CdLi2SnS4 (space group P-42c) by ML-r2SCAN → formation energy -1.00 eV per atom
C6H15F4NS (space group #2) by ML-r2SCAN+rVV10 → formation energy -0.54 eV per atom